Estimates, from a fitted model

# ML-estimated enthalpy of formation [eV atom⁻¹]; ML-estimated tensile modulus [GPa]; ML-estimated characteristic Debye temperature [K]; ML-estimated shear modulus [GPa]
AgCdO is -0.67 76 224 27.7
ZrZn6S4O20 is -1.89 80 407 31.9
Cr2S7W2 (#227) is -0.86 110 303 46.7
YW6Se8 is -0.66 100 229 38.1
B3Ga is 0.03 260 737 110
Ta4ZnTe5O22 is -2.05 90 293 35.0
In1.94Zn0.06O3 is -1.90 170 417 63
RhPO4 (#109) is -1.78 140 483 58
Ti0.94Mo0.06C0.94 is -0.95 460 902 192
AgLaF4 is -3.31 67 280 25.4
Nb2Pt3O11 is -1.56 230 430 86
Na6Bi4Te6O27 is -1.44 120 372 48.2
FeF5 is -1.70 27 247 11.1
GdAgF4 is -3.27 68 270 26.1
P2PtI6O4 is -0.89 17 123 6.7
Sb0.6Se0.4O2 (#136) is -1.28 90 341 35.9
CdGa4SiGeO11 is -2.25 160 477 58
Sb3.77Ge0.23 is 0.00 55 198 20.4
Br21HoNaRb2Ta3 is -1.43 15 112 5.7
Y2Ga8O15 is -2.61 170 500 64
Na5Al3H14 is -0.20 39 481 16.4
Rb3GeF7 (#127) is -2.95 34 241 13.4
Cmmm MnB2Pt2 is -0.29 190 298 74
AsRh2 is -0.47 190 334 71